Neural-network predictions (not calculations):

Ca₄AsPO in I4mm, tetragonal (at 300 K) was studied in ML-r2SCAN meta-GGA, where its lattice thermal conductivity equals 2.31 W m⁻¹ K⁻¹.

the Na(110)–Pd₂Si(101̄1) interface was studied in ML-r²SCAN+rVV10 (remark: this method failed a lab check), where its work of adhesion (lesser of the work of separation and twice the metal surface energy) equals 0.55 J/m2.

Within ML-r2SCAN meta-GGA, Zr₈Zn₇Ni₁₄Ir₂Rh in I4̄m2, tetragonal is found to have an unscreened free-electron (Drude) plasma energy of 2.90 eV.

CsMgGaF6 in Imma was studied in ML-r2SCAN meta-GGA, where its longitudinal wave velocity equals 5.16 km s⁻¹.